Surrogate-model predictions

When the Hf_Ga-Cl_i complex in α-GaN is calculated with ML-estimated HSE06, the binding energy of the complex formed via Hf_Ga(+1) + Cl_i(-1) → Hf_Ga–Cl_i(0) is 0.99 eV.
When a Na_i interstitial beside a Ta_Hf substitution in monoclinic HfO2 is calculated with ML-HSE06, the pair binding energy at total charge 0 is 0.56 eV.